Properties predicted by machine learning (not simulated directly)

* Rb<sub>2</sub>Se<sub>5</sub>Ti<sub>2</sub> in #15: ML-r²SCAN + spin-orbit coupling spin-splitting strength α in the conduction band 0.0000 eV Å
* Cd2GeAs4 in Cm: ML-r²SCAN + spin-orbit coupling spin-splitting strength α in the conduction band 0.1383 eV Å